Machine-learning estimates, not calculations

With estimated HSE06, we obtain for Mn at an interstitial site adjacent to an interstitial N atom in silicon (remark: shallow levels aren't counted) a transition level above valence band (+1/0) of 0.6 eV.
With ML-predicted HSE06, we obtain for a Sb_Zr substitution paired with a Sr_Hf substitution in Hf0.5Zr0.5O2 in hafnia's polar orthorhombic form, with Hf and Zr in alternate (001) planes (remark: shallow levels aren't counted) an energy of the +2/+1 transition above the valence band top of 0.52 eV.
With ML-estimated HSE06, we obtain for a single O atom replacing Ge and P occupying one Si site on neighbouring sites in zinc-blende SiGe (space group F-43m) (an ordered alloy) (remark: shallow levels aren't counted) an energy of the 0/-1 transition above the valence band top of 0.78 eV.
Calculations on one Ni atom in an interstitial position paired with the V_Sc defect at nearest-neighbour distance in cubic Sc2O3 (space group Ia-3) with ML-HSE06 (remark: shallow levels aren't counted) yield a transition level above valence band (0/-1) of 1.87 eV.
Calculations on Ge at an In site paired with a Cr interstitial in bixbyite In2O3 with surrogate HSE06 (remark: shallow levels aren't counted) yield a ε(+3/+2) above the valence band maximum of 1.84 eV.
With surrogate HSE06, we obtain for C substituting for N and an extra Cu atom between lattice sites side by side in c-BN (remark: shallow levels aren't counted) a ε(+1/0) referenced to the valence band edge of 2.13 eV.
With ML-estimated HSE06, we obtain for the Br_O substitutional defect and substitutional Si on the Hf site side by side in monoclinic HfO2 (remark: shallow levels aren't counted) a +3/+1 charge-state transition energy above the VBM of 0.87 eV.
With ML-HSE06, we obtain for interstitial Li next to an extra, interstitial Mn atom in orthorhombic Si2N2O (remark: shallow levels aren't counted) a ε(+2/+1) above the valence band maximum of 2.9 eV.
Calculations on the N monovacancy and Zn on the Si sublattice side by side in β-Si3N4 with surrogate HSE06 (remark: shallow levels aren't counted) yield a +1/-1 thermodynamic level (from VBM) of 1.25 eV.
Calculations on the Bi_C-O_C complex in 4H-SiC with estimated HSE06 (remark: shallow levels aren't counted) yield a +1/0 charge-state transition energy above the VBM of 2.66 eV.
Calculations on a complex of an extra H atom between lattice sites and substitutional Y on the Al site at nearest-neighbour separation in α-Al2O3 with ML-estimated HSE06 (remark: shallow levels aren't counted) yield a +1/-1 ionization level above the VBM of 5.42 eV.
With ML-predicted HSE06, we obtain for a single Li atom replacing Al in the first coordination shell of the Fe_Al substitutional defect in wurtzite AlN (space group P63mc) (remark: shallow levels aren't counted) a ε(-2/-3) above the valence band maximum of 4.64 eV.
With surrogate HSE06, we obtain for O in place of one C atom next to an extra, interstitial Li atom in diamond (remark: shallow levels aren't counted) a 0/-1 thermodynamic level (from VBM) of 3.36 eV.
With surrogate HSE06, we obtain for Ga on O's site next to a vacancy of O in beta-Ga2O3 (remark: shallow levels aren't counted) a transition level for +1/0 relative to the VBM of 3.21 eV.
Calculations on Y at a site normally held by Ti paired with substitutional Ta on the Ti site at nearest-neighbour distance in anatase TiO2 (space group I41/amd) with ML-predicted HSE06 (remark: shallow levels aren't counted) yield a location of ε(+2/+1) above the valence band edge of 0.81 eV.
With ML-HSE06, we obtain for a complex of Ga at a Mg site and a Ge_Mg substitution in rock-salt MgO (remark: shallow levels aren't counted) a transition level above valence band (-2/-3) of 6.36 eV.
With ML-predicted HSE06, we obtain for a nearest-neighbor pair of a Li atom at an interstitial site and Cl replacing an O atom in wurtzite BeO (space group P63mc) (remark: shallow levels aren't counted) an energy of the +2/0 transition above the valence band top of 6.92 eV.
Calculations on a nearest-neighbor pair of interstitial manganese and aluminum on the yttrium site in cubic Y2O3 (space group Ia-3) with ML-HSE06 (remark: shallow levels aren't counted) yield a -1/-2 charge-state transition energy above the VBM of 5.49 eV.
Calculations on Ca on W's site next to Cu on W's site in 2H-WSe2 with estimated HSE06 (remark: shallow levels aren't counted) yield a -1/-2 charge-state transition energy above the VBM of 0.83 eV.
With ML-estimated HSE06, we obtain for F substituting for As and the As monovacancy on neighbouring sites in CuAu-I ordered InGaAs2 (an ordered alloy) (remark: shallow levels aren't counted) a +2/+1 thermodynamic level (from VBM) of 0.2 eV.
With ML-estimated HSE06, we obtain for a nearest-neighbor pair of an extra, interstitial carbon atom and beryllium on the silicon site in low quartz (SiO2) (remark: shallow levels aren't counted) a +2/+1 thermodynamic level (from VBM) of 0.66 eV.
Calculations on Ti on Zn's site next to Zr on Zn's site in zinc-blende ZnSe with estimated HSE06 (remark: shallow levels aren't counted) yield a ε(+2/+1) − E_V of 1.86 eV.
Calculations on a complex of a F substitutional on O and vanadium at an interstitial site in wurtzite ZnO with ML-estimated HSE06 hybrid DFT (remark: shallow levels aren't counted) yield a transition level ε(0/2+) measured from the VBM of 2.43 eV.
With ML-estimated HSE06, we obtain for the N_Te-C_i complex in zinc-blende ZnTe (remark: shallow levels aren't counted) a +1/0 ionization level above the VBM of 0.87 eV.
With ML-predicted HSE06, we obtain for the Re_Al-Se_O pair in rhombohedral LaAlO3 (remark: shallow levels aren't counted) a location of ε(+3/+2) above the valence band edge of 2.3 eV.
Calculations on C on O's site next to interstitial Sr in tetragonal SrTiO3 (space group I4/mcm) with ML-HSE06 (remark: shallow levels aren't counted) yield a +6/+2 level, VBM-referenced of 2.47 eV.
Calculations on a complex of strontium substituting for molybdenum and tantalum in place of one molybdenum atom in 2H-MoS2 (space group P63/mmc) with ML-estimated HSE06 (remark: shallow levels aren't counted) yield a location of ε(-1/-2) above the valence band edge of 0.82 eV.
Calculations on Nb on Sn's site next to interstitial N in rutile SnO2 (space group P42/mnm) with ML-predicted HSE06 (remark: shallow levels aren't counted) yield a +4/+3 ionization level above the VBM of 0.39 eV.
Calculations on interstitial Li and a single Mn interstitial on neighbouring sites in zinc-blende GaAs with estimated HSE06 (remark: shallow levels aren't counted) yield a transition level above valence band (+1/0) of 1.31 eV.
With estimated HSE06, we obtain for one C atom in place of a host In atom and the Sn-on-In substitution on neighbouring sites in zinc-blende InP (remark: shallow levels aren't counted) a thermodynamic charge transition level (+2/0) from the valence band of 0.99 eV.
Calculations on the Ta_B-K_i complex in zinc-blende BAs with ML-predicted HSE06 (remark: shallow levels aren't counted) yield a transition level for +3/+2 relative to the VBM of 0.19 eV.
Calculations on the Cl_Ge-V_Ge pair in Ge-I with surrogate HSE06 (remark: shallow levels aren't counted) yield a thermodynamic charge transition level (0/-1) from the valence band of 0.2 eV.